Q: What does ML-r2SCAN give for Hf3ReRu2 (P4/mmm)?
A: The cohesion energy calculated with SO coupling is 6.97 eV/atom.

Task: estimate the ML-r2SCAN result for NbNi₂ (Fd-3m, No. 227).
Answer: dip reflectivity R_dip 55.9 %

Task: estimate the ML-r²SCAN+U result for CdGd₂NiO₅ (Immm, No. 71).
Answer: electron DOS mass m_de 0.43 m_0

Task: estimate the ML-r²SCAN+U result for RbBaFeWO₅F (Imm2, No. 44).
Answer: maximum local magnetic moment 3.41 Bohr magnetons